At the ML-r2SCAN meta-GGA level, amorphous aluminum yttrium silicon oxynitride (Y/(Al+Y+Si) = 0.24, Si/(Al+Y+Si) = 0.22, N/(N+O) = 0.16) (remark: a learned potential made the glass) shows a zero-frequency dielectric constant of 10.5.
According to ML-r2SCAN meta-GGA, CaSi in contact with AlSb (001) has an interface energy per unit area of -0.16 J/m².
According to ML-r2SCAN meta-GGA, CrTi₃S₆ (space group R3̄) has a K0 of 67 GPa.
At the ML-HSE06 hybrid DFT level, BaGaAlS₄ (space group P4/nbm) shows a predicted bandgap energy of 3.75 eV.
At the ML-r2SCAN with HSE06 band edges level, VIr in contact with Si (100), with La segregated at the interface (remark: this method failed a lab check) shows a Schottky barrier Φn of 0.45 eV.
According to an ML model of a dielectric-dependent hybrid with spin–orbit coupling, the KTa₀.₂₅Sb₀.₇₅O₃–KTaO₃ heterointerface on NaNbO₃(001) (remark: this method failed a lab check) has an Ec(second layer) - Ec(first layer) of 0.55 eV.
According to ML-HSE06 hybrid DFT, C₅H₃NI₂ (space group Fmm2) has a predicted bandgap energy of 3.46 eV.
According to ML-r2SCAN meta-GGA, a (310) slab of Ir₁₅BiS₁₆ (space group Im3̄m) has a surface energy γ of 0.95 J/m².